Rough figures, taken from calculations and perturbed at random.

With the approximate r²SCAN+rVV10 with HSE06 band edges functional, the CBM of CaGe₂O₅ relative to ScAl₃N₄ for CaGe₂O₅ (100) on ScAl₃N₄ (010) [wurtzite (11-20)] works out to about -2.61 eV.
For the P–Si complex (P_Ge–Si_Ge) in alpha-quartz germania, we find the approximate hybrid DFT (HSE06) E_bind (positive means attraction) for neutral pair from neutral constituents to be -0.1 eV.
Density functional theory with approximate r²SCAN+rVV10 with HSE06 band edges puts the CBM of AgInS₂ relative to ZnCl₂ for AgInS₂ (101) on ZnCl₂ (010) at about -2.05 eV.
We report the approximate r²SCAN+rVV10 with HSE06 band edges VBM of Mo₀.₂₅W₀.₇₅Te₂ relative to InSe for an InSe/Mo₀.₂₅W₀.₇₅Te₂ van der Waals heterostructure (remark: this method failed a lab check: barrier for holes) as about 1.68 eV.
The value we adopt for the approximate DFT (r2SCAN) maximum saddle-point energy of jumps in which the solute moves of diffusion of the Re_Ag-V_Ag complex in fcc silver (#225) (remark: The lowest form has the vacancy as far from the guest as the definition allows, so they may repel, and be kept together only by the definition) is about 0.34 eV.
In the case of Ga migration by the interstitial mechanism in HfSiO4 (I41/amd, zircon-type, charge +1), the upper limit of the migration energy for three-dimensional diffusion from approximate DFT (r2SCAN) is about 1.48 eV.
Q: What is the approximate DFT (r2SCAN) energy barrier for migration along [0 1 0] for migration of the He interstitial in ordered crystalline IGZO (#10, charge state 0)? A: 0.9 eV.
If approximate hybrid DFT (HSE06) is used for O vacancy in wurtzite BeO (P63mc), the resulting metastable (2-/3-) CTL above the VBM is about 8.6 eV.
Q: What is the approximate hybrid DFT (HSE06) E_bind (positive means attraction) for neutral pair from neutral constituents for the vacancy–H complex (V_Ti–Hᵢ) in rutile titanium dioxide (#136) (remark: sensitive to the host's soft mode; the host may rearrange around v_Ti–H_i(0); the host may rearrange around v_Ti(0))? A: about 2.6 eV.
System: migration of the vanadium interstitial in bulk 2H-tungsten disulfide (#194, charge state +2, unpaired electrons: 3) (remark: r2SCAN's barrier changed by -0.15 eV from the smaller supercell to the larger, so it may not be converged in the cell's size); functional: approximate DFT (r2SCAN); migration barrier in the (0 0 1) plane: about 1.14 eV.
For a system consisting of B incorporated on Al or Ga sites at the AlN/GaN(0001) heterojunction interface (2.85×10¹⁴ per cm²), the approximate DFT (r2SCAN) segregation energy E_seg from the GaN interior is 0.04 eV.
Applied to diffusion of the Zr_Ti-V_Ti complex in rutile titanium dioxide (#136, charge state -4), approximate hybrid DFT (HSE06) gives the energy barrier for migration along [0 0 1] as about 2.34 eV.
Q: What is the approximate hybrid DFT (HSE06) segregation energy E_seg from the Si₀.₇₅Ge₀.₂₅ interior for carbon occupying Ge or Si lattice sites at the interface of Si₀.₇₅Ge₀.₂₅ on (110)-oriented silicon (1.19×10¹⁴ per cm²) (remark: the alloy is an ordered stand-in)? A: 0.0 eV.
In this work, the E_bind (positive means attraction) for Ga_In× + W_In••• ⇌ (Ga_In-W_In)••• for the Ga–W complex (Ga_In–W_In) in bixbyite indium(III) oxide at the approximate DFT (r2SCAN) level is 0.12 eV.
[approximate DFT (r2SCAN)] The (3+/2+) CTL above the VBM for the Ga–vacancy complex (Ga_Al–V_Al) in α-aluminum oxide (remark: Ga_Al–v_Al(+3) can rearrange into a lower defect; Ga_Al–v_Al(+2) can rearrange into a lower defect; Ga_Al–v_Al can rearrange into a lower defect) is -1.13 eV.
Question: For GaS on In2Se3-oct (remark: this method failed a lab check: barrier for holes), what is the VBM of In₂Se₃-oct relative to GaS in approximate r²SCAN+rVV10 with HSE06 band edges? Answer: about -0.08 eV.
The value we adopt for the approximate hybrid DFT (HSE06) E_bind (positive means attraction) for neutral pair from neutral constituents of the B–In complex (B_Ga–In_Ga) in wurtzite gallium nitride is 0.3 eV.
For the metastable (0/-) CTL above the VBM for the H–O complex (Hᵢ–Oᵢ) in silicon-I, the approximate hybrid DFT (HSE06) value is about 0.1 eV.
